Estimates for ideal, clean interfaces

[ML-predicted r2SCAN+rVV10] Fd-3m HfW2(100) on Fm-3m Al(100): work of separation = 4.54 J/m2